Rough figures, taken from calculations and perturbed at random

Formula & Space group & Case & Functional & Remark & Result \\
\hline
alpha-Al2O3 & R-3c & nearest-neighbor pair of zinc on the aluminum site and substitutional hafnium on the aluminum sublattice & approximate HSE06 & - & binding energy of the pair in charge state 0 0.67 eV \\
ZnTe & F-43m & interstitial Ta atom in charge state +2, zinc-blende, unpaired electrons: 3 & approximate HSE06 & The search reached its limit of time before it had tried every likely hop, so a lower path is likelier than usual; If the spin changes on the way, to 1 unpaired electrons, the barrier in r2SCAN could be as low as 1.74 eV & migration barrier (in all three dimensions) 2.02 eV \\
2H-MoS2 & - & nearest-neighbour configuration of a single Se atom replacing S and Ta on the Mo sublattice & approximate HSE06 & - & binding energy of the neutral pair 0.07 eV \\
Si2N2O & Cmc21 & F on the O site next to P at a Si site & approximate HSE06 & - & 0/-2 level below the conduction band minimum 1.2 eV \\
bixbyite In2O3 & Ia-3 & V_In vacancy & approximate HSE06 & the host may rearrange around v_In(+1) & charge transition level (+1/0) below the conduction band minimum 1.49 eV \\
2H-WSe2 & - & V_Se-H_i complex & approximate HSE06 & - & binding energy with pair and constituents neutral 1.92 eV \\
zinc-blende GaAs & - & nearest-neighbour configuration of the Si_Ga substitutional defect and substitutional Si on the Ga site & approximate HSE06 & - & binding energy evaluated at mid-gap -0.35 eV \\
NiSi & - & B atom at an interstitial site, orthorhombic & approximate r2SCAN & - & migration enthalpy (along [1 0 0]) 0.97 eV \\